ML-DD-RSH-CAM gives substitutional As on the S site in TlCaS₄ (P4/nbm, No. 125) (remark: further charges may be stable) an ε(0/-) − Ev of 0.58 eV.

ML-HSE06 gives Sr3ZnSb2O9 (Cc) a predicted E_gap of 3.37 eV.

ML-r2SCAN predicts that the MgTi₂(SbO₄)₃ (101) surface (P2₁/c, No. 14) has a specific surface energy of 0.78 J/m2.

ML-HSE06 gives substitutional Sn on the In site in AgIn₂SbS₂ (I4̄m2, No. 119) (remark: further charges may be stable) an ε(+/0) − Ev of 0.49 eV.

ML-r2SCAN+rVV10 predicts that Ta₀.₇₉B₀.₂₁Ox glass (remark: a learned potential made the glass) has a density of 6.62 g/cm^3.

ML-r2SCAN with HSE06 band edges gives substitutional N on the O site in CaMoO₄ (I4₁/a, No. 88) (remark: further charges may be stable) an ε(0/-) − Ev of 2.24 eV.

ML-r2SCAN gives the interchange of one B atom and one Pd atom in ScRh₂PdB (P4/mmm, No. 123) (charge: 0) a formation energy of a close antisite pair of 3.54 eV.

ML-r2SCAN gives Se₀.₃₇As₀.₃₂Zn₀.₁₇Bi₀.₁₄ glass (remark: a learned potential made the glass) a low-frequency dielectric constant of 18.4.

ML-r2SCAN+rVV10 with HSE06 band edges predicts that ferroelectric orthorhombic HfO₂(110) on a cubic CsCl(110) substrate, coincidence cell 2 has an Ev(film) - Ev(substrate) of 0.60 eV.

ML-r2SCAN predicts that a Mn₃Cr/a-Al₂O₃ gate stack (remark: a learned potential made the glass; this method failed a lab check) has a Φm,eff of 4.19 eV.

ML-r2SCAN gives Ca₃Pd₄In₂ (C2/m, No. 12) a modulus of elasticity in shear of 21.9 GPa.

ML-r2SCAN predicts that V₃CoB₇ (Cmcm, No. 63) has a K0 of 296 GPa.

ML-r2SCAN gives Ba5As4 (Ccce) a static εr of 21.6.

ML-r2SCAN+rVV10 gives Rb₂PuBr₄ (C2/m, No. 12) an E_form of -1.93 eV per atom.

ML-r2SCAN+rVV10 gives Zr₀.₅Te₀.₂₆Al₀.₂₄O₁.₈₈ glass (remark: a learned potential made the glass) an E of 99 GPa.

ML-r2SCAN gives Nb₀.₆B₀.₂₈Si₀.₁₂ glass (remark: a learned potential made the glass) an energy of formation of -0.33 eV per atom.